Q: What does ML-r2SCAN with hybrid band edges give for amorphous Hf0.8P0.2O2.1 on 4H-SiC (remark: a learned potential made the glass; this method failed a lab check)?
A: The electron barrier is 1.48 eV.

Q: What does ML-r2SCAN with hybrid band edges give for the amorphous Ho$_{0.9}$Y$_{0.1}$O$_{1.95}$/4H-SiC interface (remark: a learned potential made the glass; this method failed a lab check; 4f levels left out)?
A: The electron barrier is 0.09 eV.

Q: What does ML-r2SCAN with hybrid band edges give for the amorphous Ga$_{0.8}$Zr$_{0.2}$O$_{0.97}$N$_{0.42}$/Si interface (remark: a learned potential made the glass; this method failed a lab check)?
A: The electron barrier is -0.11 eV.

Task: estimate the ML-r2SCAN with hybrid band edges result for the amorphous Si$_{0.7}$Mg$_{0.3}$O$_{1.7}$/ML WS$_{2}$ interface (remark: a learned potential made the glass; this method failed a lab check).
Answer: electron barrier 2.51 eV